Estimated by a model fitted to DFT

We ran ML-estimated r2SCAN+rVV10 on Zr2Ni(101) (I4/mcm) grown on Y5Ge3(10-10) (P63/mcm) and found that its work of separation W_sep is 3.06 J m⁻².